Properties predicted by machine learning for real and hypothetical materials

Tl2OsI4F2 [C2/m] | ML-r2SCAN+rVV10 shifted to the HSE06 gap | ideal solar cell efficiency η (thickness L = 0.5 μm, direct absorption): 22 %
La2As3O8 [C2/m] | ML-r2SCAN | ω$_p$,max: 2.2 eV
tetragonal Rb$_2$GeH$_2$Cl$_2$ [No. 139] | ML-r2SCAN+rVV10 shifted to the HSE06 gap | real part of the complex refractive index at 589 nm: 2.0
BaP2 [Pna21] | ML-r2SCAN | max. shear d coefficient: 8 pC/N
PdGa(110) [P2$_1$3] grown on ZrGe$_2$(010) [Cmcm] | ML-r2SCAN+rVV10 | junction contact potential: 0.9 eV
FeIrAu2 [Fm-3m] | ML-r2SCAN | reflectivity at the dip wavelength: 56 %
tetragonal WPd$_2$Rh$_3$ [No. 123] | ML-r2SCAN | sound velocity v$_T$ (shear mode): 2.8 km s⁻¹
monoclinic GaNiC [No. 7] | ML-r2SCAN | largest atom-resolved magnetic moment: 0.4 μB
tetragonal CsBaTaO$_4$ [No. 107] | ML-r2SCAN | electron effective mass for density of states calculations: 1.2 m_e
Ca3Mg4Zn2Te9 [Cc] | ML-r2SCAN+rVV10 and r2SCAN | h⁺ polaron binding energy: 43 meV
tetragonal Ni$_2$BeSnSe$_4$ [No. 82] | ML-HSE06 | n: 3.5
triclinic C$_{24}$H$_{20}$N$_4$Cu$_4$ [No. 2] | ML-r2SCAN+rVV10 | elastic stiffness constant C$_{11}$: 33 GPa
MgPd2SnSb [P4/nmm] | ML-r2SCAN | ω$_p$,max: 5.8 eV
monoclinic VAgAs$_2$AuO$_{10}$F [No. 14] | ML-r2SCAN+U | K/μ: 2.2
Ho2Cu(SO4)2(TeO3)2 [P-1], at 300 K | ML-r2SCAN | ω at 50% κ$_{ph}$ accumulation: 45 cm⁻¹
monoclinic Bi$_2$In$_4$O$_9$ [No. 11], 300 K | ML-r2SCAN+rVV10 | phonon thermal conductivity parallel to c: 2.0 W/mK
tetragonal Y$_2$H$_2$O$_2$SeS [No. 99] | ML-r2SCAN | max. shear d coefficient: 7 pC/N
monoclinic Zn$_4$Ag$_5$La [No. 12] | ML-r2SCAN | interband imaginary permittivity ε″ at 3 eV: 7.4
triclinic Cu$_{23}$VO$_{24}$ [No. 2] | ML-r2SCAN+U | energy of the lowest non-ferromagnetic order relative to the ferromagnetic state: -47 meV per magnetic atom
TlKPbCl6 [Pm] | ML-r2SCAN+rVV10 shifted to the HSE06 gap | real part of the complex refractive index at 589 nm: 2.0
monoclinic CuTa$_2$O$_6$ (copper(II) tantalate) [No. 15] | ML-r2SCAN+U | largest magnetic moment from the spin density integrated over an atomic sphere: 0.7 μB
Ta4MoIr [P-3m1] | ML-r2SCAN | interband imaginary permittivity ε″ at 0.75 eV: 52
tetragonal NiMoSi$_6$ [No. 123] | ML-r2SCAN | interband imaginary permittivity ε″ at 1 eV: 27
hexagonal Sn$_2$CoAl$_3$ [No. 194] | ML-r2SCAN | volume scaling exponent of the magnetic moment: 5.3